crystal	symmetry	method	electronic permittivity
K2Zn(SeO4)2·2H2O	P-1	ML-r2SCAN	2.6
Sn3RbSbO3F11	P1	ML-HSE06	2.5
AlCo3Si4Ag4O16	C2/c	ML-r2SCAN	4.7
InAlSnO4	P4/nmm	ML-HSE06	4.5
BiDyBa2O6	Fm-3m	ML-HSE06	4.1
FeCa2H6	Fm-3m	ML-HSE06	3.9
Cu7VAl8F40	P1	ML-r2SCAN+U and HSE06	2.2
Gd2C3O6	P-6m2	ML-HSE06	3.2